Wherever a method is named below, the value is a machine-learned estimate of what it would give, not a calculation or measurement. Some random noise has been added.

The ML-predicted HSE06 value of the complex binding energy (sum of the two neutral formation energies minus that of the neutral pair) for a single Sn atom replacing Cu as a nearest neighbour of Ti substituting for Cu in Cu2O (Pn-3m) is about 1.58 eV.
The value we adopt for the ML-predicted r2SCAN relaxed work of separation of Sr-ended orthorhombic perovskite-type SrSnO3(010) covered first with N at a dose of 1.1e15 cm^-2 and then with Pd(001) (remark: not checked against measurements) is about 0.0 J/m2.
Evaluating the relaxed work of separation for the Cd(0001)/SiC(110) (zinc blende structure) boundary decorated with a sheet density of 1.1e15 O atoms per cm² (remark: this method failed its lab check) with ML-predicted r2SCAN+rVV10 gives 1.7 J/m².
The table lists the ML-predicted HSE06 binding energy for the nearest-neighbour configuration of the H-on-O substitution and substitutional Hf on the Sn site in SnO2 (P42/mnm) (remark: all defects neutral) as -0.12 eV.
The impurity-modified work of separation obtained with ML-predicted r2SCAN+rVV10 for a layer of Sn(100) on a substrate of lithium niobate-type LiTaO3(11-20) with 2.5 atoms of Si per square nanometre sandwiched between them (remark: this method failed a lab check: a work of adhesion's change between two substrates) is about 0.5 J/m².
According to ML-predicted HSE06, the full dissociation energy (cost of separating the cluster into a vacancy and individual dopants, all neutral) for a cluster of three Zn and one Bi substituted next to a vacancy in germanium equals 4.9 eV.
According to ML-predicted r2SCAN, the dopant segregation energy for an interstitial Ru atom at the junction of amorphous ZrO1.71N0.19 and SiGe3(001) (remark: an idealized interface; a learned potential made the glass) equals -1.36 eV.
With ML-predicted HSE06, the defect binding energy (pair and separate parts all uncharged, positive means bound) for B substituting for La and an empty La lattice site side by side in LaAlO3 is 1.19 eV.
The ML-predicted r2SCAN result for the bulk-to-interface segregation energy of Ge on the Si sublattice at the interface between W5Si3 and Si(111) (remark: an idealized interface) is about 0.2 eV.
Property: binding energy (neutral pair relative to its separate neutral parts, positive if bound); system: an interstitial Cr atom immediately neighbouring an extra Co atom between lattice sites in GaP (F-43m); ML-predicted HSE06 value: 1.1 eV.
